# Neural-network predictions

Calculations on glassy Si0.55B0.45O1.25N0.35 with ML-r2SCAN with HSE06's shift (remark: a learned potential made the glass; this method failed a lab check) yield a predicted optical band gap (Tauc) of 5.7 eV. Calculations on Ac33In34OY (001) (P1, #1) with ML-RPBE yield a RPBE adsorption energy of H of -0.4 eV. Calculations on hexagonal ZnO(10-10) covered by cubic LaN(100) with ML-r2SCAN+rVV10 (remark: this method failed a lab check) yield an ideal work of separation of 1.5 J/m2. With ML-r2SCAN+rVV10, we obtain for CuAu(101) in contact with ZrSiO4(100) (remark: this method failed a lab check) an ideal work of separation of 0.7 J/m2. With ML-r2SCAN, we obtain for the (0001) surface of MgPtTeO6 (P312) a VBM depth below vacuum of 7.4 eV. With ML-r2SCAN, we obtain for Cr3Si4 (I4/mmm, #139) a free-carrier plasma frequency of 2.3 eV. Calculations on CuSc3Sn (010) (Cmce, #64) with ML-r2SCAN yield an E_surf of 1.1 J/m2. With ML-r2SCAN, we obtain for Ge8La3SmThZn3 (C2/m, #12) a room-temperature resistivity of 64 μΩ·cm. Calculations on the Ge/SiGe (Ge content 18.75%) heterojunction, strained to Si (001) with ML-HSE06 + spin-orbit coupling (remark: this method failed a lab check) yield a conduction-band offset (Si0.8125Ge0.1875 minus Ge) of -0.3 eV. With ML-r2SCAN+rVV10 with HSE06 band edges, we obtain for monolayer PdS2 on Pt(110) (remark: this method failed a lab check) a Schottky barrier height for electrons of 0.8 eV. Calculations on SrRuF6 (C2/c) with ML-r2SCAN+rVV10 yield an effective mass of electrons of 28 m0. Calculations on Cu5Pd3Rh4Sn2Zn10 (P-3m1, #164) with ML-r2SCAN yield an elastic shear modulus of 41 GPa. With ML-r2SCAN, we obtain for the (001) surface of TbTiVN4 (P4122) (from the bulk band edges) (remark: 4f levels left out) a VBM depth below vacuum of 4.4 eV. Calculations on the (13-1) surface of PbZrF6·5H2O (C2) with ML-r2SCAN+U+rVV10 yield an E_surf of 0.4 J/m2. With an ML model of a dielectric-dependent hybrid + spin-orbit coupling, we obtain for β-Al0.25In0.5Ga1.25O3/β-Al1.5Ga0.5O3 on β-Al0.25Ga1.75O3(010) (remark: this method failed a lab check) a valence-band offset (β-Al0.25In0.5Ga1.25O3 minus β-Al1.5Ga0.5O3) of 0.3 eV. Calculations on B6BrCs2KO10 (Cm, #8) with ML-r2SCAN+U yield a predicted E_gap of 5.4 eV.